Estimates, from a fitted model

# ML-estimated Debye θ [K]; ML-estimated enthalpy of formation from the elements [eV/atom]
LaNi2Ge0.21P1.79 | 413 -1.0
ordered Sr0.5Ca0.5Bi | 158 -0.9
CaTeSi3 | 332 -0.53
Ca0.71Sr0.29Pd3P | 235 -0.9
Tb2BPd4In4 | 238 -0.71
gallium nitride Ga2N [Fddd] | 398 -0.28
strontium lanthanum oxide Sr2LaO4 | 366 -3.2
Ca4Ge2Ru2PtC2 | 301 -0.53